| Compound | Symmetry | System | Theory | Remark | Result |
|---|---|---|---|---|---|
| hexagonal V$_2$MnBi$_6$ | No. 191 | - | ML-r2SCAN | - | bulk modulus 48 GPa |
| rhombohedral Ti$_2$MnRhCl$_{12}$ | No. 167 | - | ML-r2SCAN+U+rVV10 | - | mean electron effective mass 9 electron masses |
| LaS(100) on Si(100) | - | - | ML-r2SCAN+rVV10 | this method failed a lab check | work of separation 1.7 J/m² |
| P21/m Nb2Se3(10-1) on Fd-3m Ca2Nb2O7(110) | - | - | ML-r2SCAN+rVV10 | this method failed a lab check | work of separation 0.5 J/m² |
| orthorhombic LaZrPtNi | No. 38 | - | ML-r2SCAN | - | plasma frequency 3.9 eV |
| monoclinic Rb$_3$Ag | No. 12 | - | ML-r2SCAN | - | formation energy 0.0 eV per atom |
| hexagonal Sr$_2$La$_6$Al$_2$In$_8$Sn$_5$ | No. 189 | - | ML-PBEsol | - | shear modulus 29 GPa |
| ScAl$_3$ contact to CdSe(0001) | - | - | ML-r2SCAN | - | interface energy -0.3 J/m² |
| K2Pd3Se4 | Fmmm | Pd vacancy, in the growth that favours it most | ML-r2SCAN with HSE06 band edges | further charges may be stable | formation energy with Fermi level in mid gap 1.1 eV |
| monoclinic Y$_4$Al$_6$O$_{15}$ | No. 15 | - | ML-r2SCAN | - | static dielectric constant 12 |
| cubic chromium metal | No. 229 | dilute Pd solute | ML-r2SCAN | - | heat of solution from its element 0.5 eV |
| interface between crystalline Hf$_3$Zr and ZrO$_2$ | - | - | ML-r2SCAN | a learned potential made the glass | unrelaxed work of separation 4.6 J/m² |